These calculated values have been blurred a little, so none is exact

Calculations on a pair made of a C-site vacancy and B incorporated on the Si sublattice in 3C-carborundum with approximate HSE06 (remark: at or just beyond a band edge in HSE06) yield a transition level below conduction band (+1/0) of 0.03 eV.
Calculations on a pair made of Sr incorporated on the Hf sublattice and Sc incorporated on the Hf sublattice in ordered Hf0.5Zr0.5O2 (Pc) (atomically ordered alloy) with approximate HSE06 (remark: the host may rearrange around Sc_Hf–Sr_Hf(+1)) yield a transition level below conduction band (+1/0) of 4.81 eV.
Calculations on a pair made of B incorporated on the Ga sublattice and As incorporated on the N sublattice in GaN (gallium mononitride) with approximate HSE06 (remark: As_N–B_Ga(+4) may not be converged) yield a transition level below conduction band (+4/+2) of 2.83 eV.